Crystal, Space group, System, Method, Remark, Result
non-crystalline P₈₂C₁₈ (2.241 g/cc), -, -, ML-r2SCAN+rVV10, a learned potential made the glass, Young's modulus 87 GPa
C10F6N2O4, P-1, N vacancy, ML-r2SCAN+rVV10 with HSE06 band edges, further charges may be stable, transition level above valence band (+1/0) 0.1 eV
In₂CrI₆(31̄2̄1) slab, R3̄, -, ML-r2SCAN+rVV10, -, surface energy 0.2 J/m²
Ti₃N₄(0001) slab, P6₃/m, -, ML-r2SCAN meta-GGA, -, surface energy 1.3 J/m²
MgSiO₃, P1̄, "neutral magnesium vacancy (V(Mg)), Mg-rich growth conditions", ML-r2SCAN meta-GGA, -, formation energy 9.8 eV
LaSbOTe2, I-42m, -, ML-r2SCAN meta-GGA, -, static dielectric constant 108
Cu₃Co₄ZrO₁₂, Immm, "neutral oxygen vacancy (V(O)), O-rich growth conditions", ML-r2SCAN+U, -, formation energy 2.0 eV
CaAg₂(CO₃)₂, Cmce, -, ML-HSE06 hybrid DFT, -, electronic permittivity 3.1